## triclinic C$_{15}$H$_{11}$FN$_{2}$O$_{3}$S (space group P$\bar{1}$, No. 2)
ML-r2SCAN+rVV10 results
effective hole mass: 10.2 m0

## Cu2GeI8 (space group C2/m)
ML-r2SCAN+rVV10 results
incompressibility: 13.5 GPa

## Ni(001) deposited on BaF$_{2}$(111)
ML-r2SCAN+rVV10 with HSE06 band edges results
electron Schottky barrier: 3.23 eV

## Ba4Ta2O9 (space group C2/c)
ML-r2SCAN results
r2SCAN high-frequency relative permittivity: 3.91

## rhombohedral VAs$_{6}$O$_{12}$ (space group R$\bar{3}$, No. 148)
ML-r2SCAN results
incompressibility: 20.7 GPa

## GaN(10$\bar{1}$0)–Sc interface
ML-r2SCAN with HSE06 band edges results
remark: this method failed a lab check
electron Schottky barrier: 0.65 eV

## O-terminated diamond(111)–PtSi interface
ML-r2SCAN with HSE06 band edges results
remark: this method failed a lab check
electron Schottky barrier: 3.03 eV

## (001) orthorhombic YMg$_{6}$Cu$_{6}$ surface (space group Immm, No. 71)
ML-r2SCAN results
electron work function: 3.51 eV